Surrogate-model predictions

{"formula": "pyrite-type PdSb2(100) on top of B2 ThTe(111)", "xc": "ML-predicted r²SCAN+rVV10", "interfacial work of separation [J/m²]": 2.42}
{"formula": "anti-ThCr2Si2-type Gd2BiO2(101) on top of trigonal Te(10-10)", "xc": "ML-predicted r²SCAN+rVV10", "remark": "this method failed a lab check: work of separation", "interfacial work of separation [J/m²]": 0.94}
{"formula": "cubic CoSi2(110) on top of rhombohedral B6P(10-11)", "xc": "ML-predicted r²SCAN+rVV10", "remark": "this method failed a lab check: work of separation", "interfacial work of separation [J/m²]": 3.77}
{"formula": "scheelite-type SrZnF4(001) on top of cubic CaS(100)", "xc": "ML-predicted r²SCAN+rVV10", "interfacial work of separation [J/m²]": 1.08}
{"formula": "hexagonal Sr(10-10) on top of half-Heusler YPtSb(110)", "xc": "ML-predicted r²SCAN+rVV10", "remark": "this method failed a lab check: work of separation", "interfacial work of separation [J/m²]": 1.79}
{"formula": "orthorhombic Al2TiO5(010) on top of cubic KMgF3(110)", "xc": "ML-predicted r²SCAN+rVV10", "interfacial work of separation [J/m²]": 1.2}
{"formula": "hexagonal Ti2AlC(0001) on top of tetragonal Zr2Ni(211)", "xc": "ML-predicted r²SCAN+rVV10", "interfacial work of separation [J/m²]": 3.89}
{"formula": "body-centered cubic V(100) on top of B1 CdO(100)", "xc": "ML-predicted r²SCAN+rVV10", "remark": "this method failed a lab check: work of separation", "interfacial work of separation [J/m²]": 2.79}
{"formula": "pyrite CuS2(100) on top of rhombohedral Ba2NF(10-14)", "xc": "ML-predicted r²SCAN+rVV10", "remark": "this method failed a lab check: work of separation", "interfacial work of separation [J/m²]": 1.38}
{"formula": "orthorhombic MoP2(010) on top of hexagonal TaB2(10-11)", "xc": "ML-predicted r²SCAN+rVV10", "interfacial work of separation [J/m²]": 1.49}
{"formula": "hexagonal WC(10-11) on top of hexagonal Zr(0001)", "xc": "ML-predicted r²SCAN+rVV10", "interfacial work of separation [J/m²]": 4.68}
{"formula": "hexagonal Mg(0001) on top of cubic Laves phase MgCu2(110)", "xc": "ML-predicted r²SCAN+rVV10", "interfacial work of separation [J/m²]": 2.12}
{"formula": "cubic NiAl(110) on top of cubic Sr3SnO(100)", "xc": "ML-predicted r²SCAN+rVV10", "interfacial work of separation [J/m²]": 1.61}
{"formula": "P63/mmc AlTi4N3(0001) on F-43m CdTe(110)", "xc": "ML-predicted r²SCAN+rVV10", "remark": "this method failed a lab check: work of separation", "interfacial work of separation [J/m²]": 2.15}
{"formula": "Ag(001) deposited on LaGaO3(120)", "xc": "ML-predicted r²SCAN+rVV10", "remark": "this method failed a lab check: a work of adhesion's change between two substrates", "interfacial work of separation [J/m²]": 0.81}
{"formula": "I4/mcm Mo2B(001) on P4/nmm LaSF(001)", "xc": "ML-predicted r²SCAN+rVV10", "remark": "this method failed a lab check: work of separation", "interfacial work of separation [J/m²]": 2.6}